These calculated values have been blurred a little, so none is exact.

For a system consisting of migration of the F interstitial in zinc-blende indium monophosphide (F-43m, no. 216, q=-1), the approximate HSE06 hybrid DFT barrier to long-range migration in three dimensions is 0.97 eV.
With approximate r2SCAN+rVV10 with HSE06 band edges, the Schottky barrier height for electrons for CuZn(110)/single-layer arsenene (remark: this method failed a lab check: a barrier's change between two contacts, against spectra) is about 0.20 eV.
The approximate HSE06 hybrid DFT value of the maximum E_saddle among steps that move the dopant for diffusion of Y-site Hf via Y vacancies in bixbyite yttrium sesquioxide (Ia-3, no. 206, q=-2) is about 3.66 eV.
At the approximate dielectric-dependent hybrid+SOC level, the valence band lineup (BaZr0.75Sn0.25O3 measured from YLuO3) for the BaSn0.25Zr0.75O3/YLuO3 heterojunction, coherently strained to (001)-oriented BaZr0.75Sn0.25O3 is -0.6 eV.
Q: What is the approximate r2SCAN meta-GGA E_seg at the most stable site for molybdenum containing dissolved tellurium at 500 kelvin? A: about -1.92 eV.
Density functional theory with approximate HSE06+SOC puts the conduction band lineup (ZnO measured from Mg0.1875Zn0.8125O) for the Zn0.8125Mg0.1875O/ZnO heterojunction, coherently strained to (10−10)-oriented GaN at -0.13 eV.
Density functional theory with approximate HSE06 (VASP, unrelaxed, k points: 2) puts the electron barrier height shift for P for Si in the film (site 2, with 2 Ti and 4 Si as neighbours) at a contact of amorphous Ti0.50Si0.50 on Si, sample 8 at -0.08 eV.
Evaluating the three-dimensional diffusion barrier (upper limit) for migration of the Sn interstitial in rutile germanium(IV) oxide (P42/mnm, no. 136, q=+4) with approximate r2SCAN meta-GGA gives 2.7 eV.
System: a substitutional Ge atom next to a substitutional N atom in diamond cubic elemental silicon (Fd-3m, no. 227); functional: approximate r2SCAN meta-GGA; binding energy for Ge_Si^{×} + N_Si^{•} → (Ge_Si–N_Si)^{•} (positive means attraction): 0.22 eV.
Property: metastable transition level ε(0/−1) measured from the VBM; system: Al at the Hf position next to Y at the Hf position in ferroelectric orthorhombic hafnium(IV) oxide; approximate HSE06 hybrid DFT value: 1.59 eV.
In the approximate r2SCAN meta-GGA description of the Cd-for-Ga or Cd-for-In substitution at the heterointerface of In0.5Ga0.5P on (001)-oriented GaAs (at a coverage of 1.56 × 10¹⁴ atoms cm⁻²), the bulk-to-interface segregation energy ΔE_seg (GaAs bulk reference) is 0.02 eV.
[approximate HSE06 hybrid DFT] The barrier to migration in the [0 1 0] direction for migration of the F interstitial in θ-aluminum(III) oxide (C2/m, no. 12, q=-1) is 1.27 eV.
We consider W Σ3(111) with P_W at the tight GB site (2× cell), for which the approximate r2SCAN (VASP, on a learned potential's structure, cutoff ev: 450, mesh ang: 32, semicore: True) ΔE_seg per defect is about -2.23 eV.
Applied to Cu as an interstitial at the interface of Ge on Si0.25Ge0.75(001) (1.59×10¹⁴ per cm²) (remark: another sort of site lies lower; the alloy is an ordered stand-in), approximate HSE06 hybrid DFT gives the partition energy ΔE (in Ge − in Si0.25Ge0.75) as 0.08 eV.
The approximate HSE06+SOC number for the conduction band lineup (AlAs0.1875P0.8125 measured from Al0.875Ga0.125P) of the Ga0.125Al0.875P/AlP0.8125As0.1875 heterojunction, coherently strained to (110)-oriented Al0.4375Ga0.5625P is about -0.1 eV.
At the approximate r2SCAN meta-GGA level, the bulk-to-interface segregation energy ΔE_seg (GaN bulk reference) for the In-for-Al or In-for-Ga substitution at the heterointerface of AlN on (0001)-oriented GaN (at a coverage of 0.71 × 10¹⁴ atoms cm⁻²) is about -0.24 eV.
